Surrogate-model predictions

estimated r2SCAN+rVV10 run on film of Pm-3m CoAl(110) on Cmcm YSi(010) finished: interfacial work of separation = 2.5 J/m2
estimated r2SCAN+rVV10 run on film of Im-3m K(100) on Aem2 Bi2TeO5(100) (remark: this method failed a lab check: work of separation) finished: interfacial work of separation = 0.6 J/m2
estimated r2SCAN+rVV10 run on orthorhombic perovskite-structured CaTiO3(100) with a Ce(111) overlayer (remark: this method failed a lab check: a work of adhesion's change between two substrates) finished: interfacial work of separation = 2 J/m2
estimated r2SCAN+rVV10 run on film of Fd-3m LaPt2(100) on I-42m Cu2ZnGeS4(001) (remark: this method failed a lab check: work of separation) finished: interfacial work of separation = 2.3 J/m2